gadolinium indium oxide (Gd3In5O12) in P31m, No. 157, (10-11) surface, from the bulk band edges by ML-r²SCAN → ionisation energy 6.17 eV
bilayer of Pb5S2I6 by ML-r²SCAN+rVV10 (remark: this method failed a lab check) → work of separation 0.220 J m⁻²
In0.1875Al0.8125P/GaAs0.5P0.5 on GaP(110) by ML-HSE06 + spin-orbit coupling (remark: this method failed a lab check) → valence band offset Ev(In0.1875Al0.8125P) − Ev(GaAs0.5P0.5) -0.75 eV
tantalum molybdenum carbide (Ta3Mo3C) in P4/nmm, No. 129 by ML-r²SCAN+rVV10 → ωp 4.71 eV